# Predictions of a model fitted to DFT for materials that may not exist (not first-principles results)

SiSn2Ge6S12 in C2 / ML-r2SCAN and r2SCAN+rVV10 / electronic dielectric constant 7.98
rhombohedral PtZnF$_{6}$ in #148, Sc-for-Zn substitution, in the growth that favours it most / ML-r2SCAN with HSE06 band edges (remark: further charges may be stable) / energy of defect formation with the Fermi level at the gap centre 0.59 eV
Si(110) contacted by BaSi$_{6}$, with Ti segregation / ML-DFT (r2SCAN) / interfacial energy per unit area (γ$_{int}$) 0.22 J m-2
Pt(001)/δ-MoN-structured MoN(10$\bar{1}$1) interface / ML-r2SCAN+rVV10 (remark: this method failed a lab check) / work of separation W$_{sep}$ 4.01 J m-2
Ir3Al on amorphous HfO2 / ML-DFT (r2SCAN) (remark: a learned potential made the glass; this method failed a lab check) / gate electrode EWF 4.41 eV
orthorhombic Cu$_{7}$Si$_{3}$Pt$_{2}$Au in #63 / ML-DFT (r2SCAN) / modulus of elasticity in shear 49.1 GPa
tetragonal InCsTe$_{2}$ in #75 / ML-DFT (r2SCAN) / bulk modulus B$_{0}$ 12.9 GPa
amorphous Mo85Cu15 / ML-DFT (r2SCAN) (remark: a learned potential made the glass) / ΔE$_{f}$ 0.36 eV atom⁻¹
tetragonal Al$_{2}$PCl$_{2}$Br in #122 / ML-PBE0 / E$_{f}$ -1.22 eV atom⁻¹
tetragonal zirconium triselenide in #139 / ML-DFT (r2SCAN) / ρ(300 K) 40.1 μΩ·cm
La3Rh4Sn2 in C2/m / ML-DFT (r2SCAN) / bulk modulus B$_{0}$ 91 GPa
triclinic C$_{15}$H$_{10}$ClNOS$_{2}$ in #2 / ML-DFT (r2SCAN) / average electron effective mass 6.2 m_e